Estimated by a model fitted to DFT

formula; symmetry; system; functional; remark; result
theta-Al2O3; -; chlorine on the oxygen site neighboring zirconium on the aluminum site; ML-predicted DFT-HSE06; -; E_bind (positive means attraction) for Cl_O^+ + Zr_Al^0 ⇌ (Cl_O-Zr_Al)^+ 0.32 eV
monoclinic HfO2; -; yttrium on the hafnium site neighboring interstitial oxygen; surrogate DFT-HSE06; -; E_bind (positive means attraction) for Y_Hf^- + O_i^2+ ⇌ (Y_Hf-O_i)^+ 0.94 eV
tetragonal ZrO2; No. 137; La_i migration, 3+ charge state; surrogate DFT-r2SCAN; -; migration barrier 2.32 eV
α-quartz GeO2; -; antimony on the germanium site neighboring an interstitial manganese atom; surrogate DFT-HSE06; shallow levels aren't counted; (3+/2+) defect level below the bottom of the conduction band 3.43 eV
CuAu-type InGaAs2; -; iodine on the arsenic site neighboring zirconium on the indium site, ordered alloy structure; estimated DFT-HSE06; -; E_bind (positive means attraction) for I_As^2+ + Zr_In^+ + 2 e⁻ ⇌ (I_As-Zr_In)^+ -0.24 eV
rhombohedral LaAlO3; No. 167; S_i migration, 2+ charge state; estimated DFT-HSE06; -; migration barrier 1.81 eV
La2O3; P-3m1; Te migration by the vacancy mechanism, hexagonal, on O's site, paired with a vacancy of O, charge +2; estimated DFT-r2SCAN; -; migration barrier 1.52 eV
wurtzite GaN; -; copper on the gallium site neighboring tantalum on the gallium site; estimated DFT-HSE06; shallow levels aren't counted; (+/0) defect level above the top of the valence band 0.88 eV
zinc-blende AlAs; F-43m; Ba on Al's site next to Lu on Al's site; surrogate DFT-HSE06; -; E_bind (positive means attraction) for Fermi energy at mid-gap 0.04 eV
2H-WSe2; No. 194; interstitial chromium atom neighboring an interstitial oxygen atom; estimated DFT-HSE06; -; E_bind (positive means attraction) for Cr_i^+ + O_i^2- ⇌ (Cr_i-O_i)^- 1.21 eV
wurtzite AlN; No. 186; carbon on the nitrogen site neighboring an interstitial chromium atom; estimated DFT-HSE06; shallow levels aren't counted; (3+/2+) defect level below the bottom of the conduction band 5.46 eV
diamond cubic Si; Fd-3m; B on Si's site next to Pd on Si's site; ML-estimated DFT-HSE06; shallow levels aren't counted; (+/0) defect level above the top of the valence band 0.31 eV
ZrSiO4; I41/amd; Mg on Zr's site next to Ti on Si's site; ML-estimated DFT-HSE06; -; E_bind (positive means attraction) for Mg_Zr^2- + Ti_Si^- ⇌ (Mg_Zr-Ti_Si)^3- -0.53 eV
ordered crystalline InGaZnO4; No. 10; Al_i migration, 1+ charge state; estimated DFT-r2SCAN; -; migration barrier 1.27 eV
zinc-blende SiGe; No. 216; phosphorus on the silicon site neighboring rhenium on the silicon site, ordered alloy structure; ML-DFT-HSE06; -; E_bind (positive means attraction) for neutral defects 0.46 eV
ceria (CeO2); -; chlorine on the oxygen site neighboring gallium on the cerium site; ML-predicted DFT-HSE06; -; E_bind (positive means attraction) for Cl_O^+ + Ga_Ce^- ⇌ (Cl_O-Ga_Ce)^0 1.38 eV